Estimates from a network trained on simulations for materials that may not exist (not calculations)

Task: estimate the ML-r²SCAN result for ordered Cs0.5Rb0.5NaIrF6 [P21].
Answer: hole effective mass m_h* 34 mₑ

Task: estimate the ML-r²SCAN+rVV10 result for Cu3Au(111) on top of LiYF4(101) (remark: this method failed a lab check).
Answer: W_sep 0.42 J/m²